{"compound": "amorphous Al0.47Si0.3Zr0.23O1.765", "method": "ML-r2SCAN", "remark": "a learned potential made the glass", "low-frequency dielectric constant": 9}
{"compound": "amorphous Si44La27B19Sc10 oxynitride with 40% N", "method": "ML-r2SCAN", "remark": "a learned potential made the glass", "low-frequency dielectric constant": 13}